Approximate values from a learned model for real and hypothetical materials

Compound & Functional & Remark & Formation energy per atom [eV per atom] \\
\hline
a-Ga$_{37}$Hf$_{23}$Te$_{40}$ & ML-r2SCAN+rVV10 & a learned potential made the glass & -0.37 \\
a-(In$_{2}$O$_{3}$)$_{0.513}$(Ga$_{2}$O$_{3}$)$_{0.257}$(WO$_{3}$)$_{0.23}$ & ML-r2SCAN+rVV10 & a learned potential made the glass & -1.92 \\
amorphous Sr37Zr35Ti16Si12 oxide & ML-r2SCAN+rVV10 & a learned potential made the glass & -3.44 \\
a-Ge$_{18}$Si$_{48}$Se$_{34}$ & ML-r2SCAN+rVV10 & a learned potential made the glass & -0.07 \\
a-(La$_{2}$O$_{3}$)$_{0.71}$(Al$_{2}$O$_{3}$)$_{0.29}$ & ML-r2SCAN+rVV10 & a learned potential made the glass & -3.59 \\
amorphous Fe$_{37}$Co$_{37}$W$_{26}$ alloy & ML-r2SCAN meta-GGA & a learned potential made the glass & 0.25 \\
amorphous Fe$_{47}$W$_{28}$Co$_{13}$In$_{12}$ alloy & ML-r2SCAN meta-GGA & a learned potential made the glass & 0.34 \\
amorphous Fe$_{58}$Mo$_{24}$B$_{18}$ alloy & ML-r2SCAN meta-GGA & a learned potential made the glass & 0.12 \\
a-(ZnO)$_{0.784}$(Ga$_{2}$O$_{3}$)$_{0.136}$(SiO$_{2}$)$_{0.08}$ & ML-r2SCAN+rVV10 & a learned potential made the glass & -1.81 \\
a-(SnO$_{2}$)$_{0.619}$(HfO$_{2}$)$_{0.351}$(P$_{2}$O$_{5}$)$_{0.031}$ & ML-r2SCAN+rVV10 & a learned potential made the glass & -2.43 \\
amorphous Al48Ga44Zn8 oxide & ML-r2SCAN+rVV10 & a learned potential made the glass & -2.55 \\
a-(La$_{2}$O$_{3}$)$_{0.718}$(Al$_{2}$O$_{3}$)$_{0.1}$(HfO$_{2}$)$_{0.182}$ & ML-r2SCAN+rVV10 & a learned potential made the glass & -3.67 \\
a-(ZrO$_{2}$)$_{0.639}$(Al$_{2}$O$_{3}$)$_{0.224}$(B$_{2}$O$_{3}$)$_{0.095}$(P$_{2}$O$_{5}$)$_{0.041}$ & ML-r2SCAN+rVV10 & a learned potential made the glass & -3.30 \\
a-Si$_{0.62}$B$_{0.38}$O$_{0.724}$N$_{0.724}$ & ML-r2SCAN+rVV10 & a learned potential made the glass & -1.81 \\
a-(ZnO)$_{0.48}$(SnO$_{2}$)$_{0.3}$(WO$_{3}$)$_{0.22}$ & ML-r2SCAN+rVV10 & a learned potential made the glass & -1.85 \\
amorphous Co$_{65}$Ta$_{14}$P$_{21}$ alloy & ML-r2SCAN meta-GGA & a learned potential made the glass & -0.22 \\
a-(TeO$_{2}$)$_{0.765}$(Al$_{2}$O$_{3}$)$_{0.093}$(TiO$_{2}$)$_{0.142}$ & ML-r2SCAN+rVV10 & a learned potential made the glass & -1.67 \\
a-C$_{69}$H$_{31}$ (1.698 g/cc) & ML-r2SCAN+rVV10 & a learned potential made the glass & 0.24 \\
amorphous La$_{30.2}$Bi$_{14.9}$O$_{29.7}$N$_{25.3}$ & ML-r2SCAN+rVV10 & a learned potential made the glass & -2.10 \\
a-Ag$_{39}$Ge$_{11}$Te$_{50}$ & ML-r2SCAN+rVV10 & a learned potential made the glass & 0.01 \\
a-(Al$_{2}$O$_{3}$)$_{0.227}$(GeO$_{2}$)$_{0.344}$(ZnO)$_{0.258}$(SnO$_{2}$)$_{0.172}$ & ML-r2SCAN+rVV10 & a learned potential made the glass & -2.23 \\
a-Al$_{0.63}$Si$_{0.37}$O$_{0.474}$N$_{0.807}$ & ML-r2SCAN+rVV10 & a learned potential made the glass & -1.90 \\
a-(SiO$_{2}$)$_{0.75}$(HfO$_{2}$)$_{0.25}$ & ML-r2SCAN+rVV10 & a learned potential made the glass & -3.12 \\
a-Ag$_{9}$In$_{6}$Se$_{85}$ & ML-r2SCAN+rVV10 & a learned potential made the glass & 0.01 \\